Learned estimates of DFT results for known or invented materials (not simulated directly)

Sr₈Mo₂RuRhN₁₆ [C2/m]; ML-r2SCAN+U shifted to the HSE06 gap; refractive index along the c axis at 589 nm 2.88
Ta₄AlV₄Fe₃O₂₄ [P4₂nm]; ML-r2SCAN+U shifted to the HSE06 gap; refractive index along the c axis at 589 nm 2.52